Surrogate-model predictions

tetragonal Cu2CdSnS4(001) with an orthorhombic SrZrO3(010) overlayer; ML-estimated r²SCAN+rVV10; work of separation 0.9 J m⁻²